Compound & Space group & System & Functional & Remark & Donor level (+/0) above E$_v$ [eV] \\
\hline
FeGdON & Pca2$_1$ & interstitial gadolinium & ML-r²SCAN with HSE06 band edges & further charges may be stable & 1.8 \\